Predictions of a model fitted to DFT for possibly hypothetical materials (not first-principles results).

ML-r2SCAN+U predicts that SnMo5O8 (P21/c) (at 300 K) has a lattice thermal conductivity without isotope scattering of 5 W/m-K.

ML-r2SCAN with HSE06 band edges gives Al vacancy in Ba3Al4O9 (P-1) (remark: further charges may be stable) an ε(1+/0) − Ev of 1.1 eV.

ML-DFT-r2SCAN predicts that Tb2PbO4 (Cmce) has a formation energy from the elements of -3.0 eV/atom.

ML-r2SCAN with HSE06's shift predicts that a-SiAlZrOxNy (Si:Al:Zr = 47:37:16, O:N = 91:9) (remark: a learned potential made the glass; this method failed a lab check) has a predicted Tauc gap of 5.0 eV.

an ML model of the study of adsorption in HSE06 (starting from r2SCAN's structures) predicts that the (11-1) surface of Mg3(AsO4)2 (P21/c) has a H2O adsorption energy (HSE06) of -1.2 eV.

ML-DFT-r2SCAN predicts that KNa2VO2 (Pnnm) has a valence-band hole effective mass of 8 mₑ.

ML-r2SCAN+rVV10 with HSE06 band edges gives P63mc MoN(10-10) on I-42d ZnSnP2(110) (remark: this method failed a lab check) an electron barrier height of 0.7 eV.

ML-DFT-r2SCAN predicts that Na3WO4Cl (P4/nmm) has a low-frequency dielectric constant of 5.7.

ML-r2SCAN+rVV10 gives the V2MoO8 (010)/CuInSe2 (101) interface (remark: this method failed a lab check) a work of separation (WoS) of 0.7 J m-2.

an ML model of a dielectric-dependent hybrid with spin–orbit coupling gives the β-Ga2O3–β-Al1.25In0.5Ga0.25O3 heterointerface, (001) orientation, at the in-plane lattice constant of β-Al0.75Ga1.25O3 (remark: this method failed a lab check) a CBO (β-Al1.25In0.5Ga0.25O3 relative to β-Ga2O3) of 0.4 eV.

ML-r2SCAN+rVV10 gives P-3m1 ZrS2(0001) on R-3m CuInO2(01-12) (remark: this method failed a lab check) a work of separation (WoS) of 0.5 J m-2.

an ML model of a dielectric-dependent hybrid with spin–orbit coupling gives the β-Al1.5In0.25Ga0.25O3–β-Ga0.75Al1.25O3 heterointerface, (−201) orientation, at the in-plane lattice constant of β-Al1.5In0.5O3 (remark: this method failed a lab check) a VBO (β-Al1.5In0.25Ga0.25O3 relative to β-Al1.25Ga0.75O3) of 0.1 eV.

ML-r2SCAN+U predicts that K2Rh2O(BiO3)2 (P321) has an incompressibility of 52 GPa.

ML-r2SCAN+rVV10 predicts that Pnma ZrPtGe(001) on Fd-3m Ge(100) (remark: this method failed a lab check) has a work of separation (WoS) of 2.5 J m-2.

ML-DFT-r2SCAN gives a (1 0 1)-oriented surface of Y2Ge2MoWO12 (P2_1/c) a surface formation energy of 1.1 J m-2.

ML-DFT-HSE06 predicts that Ba3TaNb2Sb3O18 (P-1) has an ion-clamped dielectric constant of 3.7.